These calculated values have been blurred a little, so none is exact.

The approximate r2SCAN functional places the E(solute at interface) − E(solute in bulk Al0.25Ga0.75As) for Mg in place of Al or Ga at the interface of Al0.25Ga0.75As on GaAs(001) (0.78×10¹⁴ per cm²) at -0.07 eV.
When largely disordered Zr3Pt on amorphous ZrO2 with 2 O/nm² between them (remark: a learned potential made the glass) is treated with approximate r2SCAN, the rigid work of separation is 3.8 J m⁻².
For the (−1/−3) CTL above the VBM for Y(Hf)-Sr(Hf) in ordered Hf0.5Zr0.5O2 (Pc, #7, compositionally ordered alloy), the approximate r2SCAN value is 1.1 eV.
Our approximate r2SCAN+rVV10 with HSE06 band edges estimate of the valence-band offset (PrOBr minus SiC2N4) for the tetragonal PrOBr (001)/cubic SiC2N4 (100) heterojunction (remark: 4f levels left out) is -0.19 eV.
For the metastable (+1/0) CTL below the CBM for Na(i) in alpha-quartz silica, the approximate HSE06 value is about 0.80 eV.
Modelling Nb-doped Rh at 650 K with approximate r2SCAN, one finds that the solute segregation energy at the strongest trapping site is -0.43 eV.
Using approximate r2SCAN, we find that the maximum E_saddle among steps that move the dopant for the Ge–vacancy pair moving on the Nb sublattice in Nb (niobium) is 0.51 eV.
For reference, the approximate r2SCAN ΔE_seg (bulk Si → interface) for the Si/Si0.75Ge0.25(001) heterostructure with B replacing an interfacial Ge or Si atom (2D concentration of 0.83×10¹⁴ atoms per cm²) (remark: the alloy is an ordered stand-in) is -0.06 eV.
Turning to Li as an interstitial at the interface of Si0.5Ge0.5 on Ge(001) (0.78×10¹⁴ per cm²) (remark: the alloy is an ordered stand-in), the approximate r2SCAN E(solute at interface) − E(solute in bulk Si0.5Ge0.5) amounts to about 0.1 eV.
Density functional theory with approximate r2SCAN puts the E(solute at interface) − E(solute in bulk In0.5Ga0.5As) for manganese incorporated on aluminum, gallium or indium sites at the interface between In0.5Al0.5As and the In0.5Ga0.5As(001) substrate (2D concentration of 1.44×10¹⁴ atoms per cm²) at -0.04 eV.
According to approximate r2SCAN+rVV10 with HSE06 band edges, the conduction-band offset (LaCuOSe minus LaYO3) for the tetragonal LaCuOSe (102)/orthorhombic LaYO3 (100) heterojunction equals -0.7 eV.
If you need the conduction-band offset (InAs minus GaSb) for the junction between the InAs layer and the underlying (001)-oriented GaSb, approximate r2SCAN gives -0.62 eV.
In approximate HSE06, the E_bind for neutral defects (positive = bound) associated with Al on Si's site next to N on C's site in 4H-SiC (P63mc) is 4.13 eV.
Note that the approximate r2SCAN 3D migration barrier for Be(i) diffusion in MgO (magnesium oxide) (q = +2) is 2.37 eV.
The rigid work of separation for a CoHf gate on HfO2 (remark: a learned potential made the glass), according to approximate r2SCAN, is 3.30 J m⁻².
Note that the approximate r2SCAN 3D migration barrier for Na(i) diffusion in MgO (magnesium oxide) (q = +1) is 0.33 eV.
The approximate HSE06 number for the E_bind for neutral defects (positive = bound) of Ti on Si's site next to a vacancy of Si in β-Si3N4 (P63/m) (remark: Ti_Si–v_Si(0) can rearrange into a lower defect; the host may rearrange around Ti_Si–v_Si(0); Ti_Si–v_Si can rearrange into a lower defect; v_Si can rearrange into a lower defect) is 0.19 eV.
Note that the approximate HSE06 energy barrier for migration along [1 0 0] for C migration by the interstitial mechanism in HfSiO4 (I41/amd, zircon-type, charge -2) is about 1.35 eV.
